In place of calculations or measurements, all entries below give a machine-learned model's estimate of what the named method would yield. Some random noise has been added.

Checked the surrogate HSE06 pairing energy (isolated defects minus complex) for neutral pair from neutral constituents for yttrium substituting for tungsten adjacent to arsenic substituting for tungsten in tungstenite (WS$_2$) (P6$_3$/mmc, #194) and got 0.3 eV.
If you need the relaxed work of separation (impurity left on the energetically preferred surface) for the Ag(001)/SnO2(101) interface after the addition of 0.35 ML of chlorine (remark: not checked against measurements), surrogate r²SCAN gives 0.3 J/m².
The surrogate HSE06 data give the binding energy (positive if they attract) (between neutral defects) for the As(F)-C(Ca) associate in cubic calcium fluoride as 7.0 eV.
The relaxed separation work that surrogate r²SCAN assigns to a film of Ta(110) on MoN(10-10) with sulfur at an areal density of 9.3 nm^-2 at the interface (remark: not checked against measurements) is 0.47 J/m².
Method: surrogate r²SCAN; property: segregation energy (dopant energy at the best interface site minus that inside the semiconductor); structure: magnesium occupying one Si site at the boundary between Si(111) and a film of Y2In (relaxed from COD 1539401) (remark: an idealized interface); value: -3.04 eV.
System: substitutional tin sitting between the RhSi (FeSi type) film and the Si(110) surface (remark: an idealized interface); functional: surrogate r²SCAN; dopant segregation energy (best interface site relative to the semiconductor interior, negative if the interface is preferred): about -0.3 eV.
